Estimates for ideal, clean interfaces

Crystal, Theory, Remark, W_sep [J/m²]
BiVO₄(010) (Pbcn)/LaAlO₃(110) (Pm3̄m) stack, ML-r2SCAN+rVV10, -, 1.6
Y₅Ge₃(0001) (P6₃/mcm)/Ni₂Si(101) (Pnma) stack, ML-r2SCAN+rVV10, -, 3
P-3m1 TiTe2(0001) on P6422 TaSi2(10-10), ML-r2SCAN+rVV10, -, 1.3
YMg(100) (Pm3̄m)/Nd₂O₃(0001) (P3̄m1) stack, ML-r2SCAN+rVV10, this method failed a lab check: work of separation, 1.5
ErMg(110) (Pm3̄m)/LiTl(100) (Pm3̄m) stack, ML-r2SCAN+rVV10, -, 1.7
HfSi(210) (Pnma)/BiGaO₃(001) (Pcca) stack, ML-r2SCAN+rVV10, this method failed a lab check: work of separation, 1.4
Pnma NiSi(001) on Ia-3 Sc2O3(110), ML-r2SCAN+rVV10, this method failed a lab check: work of separation, 2.1
Li(100) (Im3̄m)/LaBO₃(101) (Pnma) stack, ML-r2SCAN+rVV10, this method failed a lab check: work of separation, 1
PtSn₂(110) (Fm3̄m)/YH₂(110) (Fm3̄m) stack, ML-r2SCAN+rVV10, -, 1.6
Cmce CoGe2(110) on P63/mmc WS2(0001), ML-r2SCAN+rVV10, this method failed a lab check: work of separation, 0.8
MnSb(101̄0) (P6₃/mmc)/PdAs₂(110) (Pa3̄) stack, ML-r2SCAN+rVV10, -, 1.7
InSe(0001) (R3m)/CaMg₂N₂(0001) (P3̄m1) stack, ML-r2SCAN+rVV10, -, 0.4